Estimated by a model fitted to DFT

With surrogate HSE, we obtain for the C_Si–Nb_Si complex in β-Si3N4 in P63/m a pairing energy (energy released on pairing) for (C_Si-Nb_Si) (q = +1) from C_Si (q = 0) + Nb_Si (q = +1) of 0.69 eV.

With ML-estimated HSE, we obtain for the Se_O–Li_i complex in polar orthorhombic HfO2 in Pca21 a pairing energy (energy released on pairing) for (Se_O-Li_i) (q = +5) from Se_O (q = +4) + Li_i (q = +1) of -0.29 eV.

With ML-estimated HSE, we obtain for the In_Zn–Sc_Zn complex in zinc-blende ZnS in F-43m a pairing energy (energy released on pairing) for E_F at midgap of -0.31 eV.

With surrogate HSE, we obtain for Hf on Si's site next to Zn on Ge's site in zinc-blende SiGe in F-43m (an ordered alloy) a pairing energy (energy released on pairing) for (Hf_Si-Zn_Ge) (q = -2) from Hf_Si (q = 0) + Zn_Ge (q = -2) of 0.09 eV.

Calculations on Cd on Si's site next to interstitial O in alpha-quartz SiO2 in P3221 with estimated HSE yield a pairing energy (energy released on pairing) for (Cd_Si-O_i) (q = -4) from Cd_Si (q = -2) + O_i (q = -2) of -2.13 eV.

Calculations on the V_Al–O_i complex in sapphire (Al2O3) with estimated HSE yield a pairing energy (energy released on pairing) for (V_Al-O_i) (q = +2) from V_Al (q = +1) + O_i (q = +1) of 2.2 eV.

Calculations on the In_Ga–Cl_i complex in gallium phosphide GaP with ML-estimated HSE yield a pairing energy (energy released on pairing) for (In_Ga-Cl_i) (q = -1) from In_Ga (q = 0) + Cl_i (q = -1) of 0.18 eV.

With estimated HSE, we obtain for the B_Al–Re_Al complex in aluminum nitride AlN a pairing energy (energy released on pairing) for (B_Al-Re_Al) (q = 0) from B_Al (q = 0) + Re_Al (q = 0) of 0.33 eV.

Calculations on the Cu_i–Li_i complex in beta-Ga2O3 with ML-estimated HSE yield a pairing energy (energy released on pairing) for Fermi level at the host's own trapped hole's level of -0.56 eV.

Calculations on Sr on Zr's site next to W on Zr's site in monoclinic ZrO2 in P21/c with ML-estimated HSE yield a pairing energy (energy released on pairing) for E_F at midgap of 1.13 eV.

With estimated HSE, we obtain for the Sn_In–Cr_i complex in indium phosphide InP a pairing energy (energy released on pairing) for (Sn_In-Cr_i) (q = +1) from Sn_In (q = +1) + Cr_i (q = 0) of 0.12 eV.

With estimated HSE, we obtain for a pair made of a fluorine interstitial and a potassium-for-zinc substitution in zincite (ZnO) a pairing energy (energy released on pairing) for neutral defects of 1.53 eV.

With ML-HSE, we obtain for the Ga_Cu–S_O complex in cuprite (Cu2O) a pairing energy (energy released on pairing) for (Ga_Cu-S_O) (q = +2) from Ga_Cu (q = +2) + S_O (q = 0) of -0.15 eV.

Calculations on the Al_In–Sn_In complex in CuAu-I ordered In0.5Ga0.5As (ordered alloy) with estimated HSE yield a pairing energy (energy released on pairing) for neutral defects of -0.05 eV.

With ML-estimated HSE, we obtain for the B_La–Se_O complex in A-La2O3 a pairing energy (energy released on pairing) for neutral defects of 1.51 eV.

With ML-HSE, we obtain for Mn on B's site next to S on N's site in h-BN in P63/mmc a pairing energy (energy released on pairing) for (Mn_B-S_N) (q = 0) from Mn_B (q = -1) + S_N (q = +1) of 2.09 eV.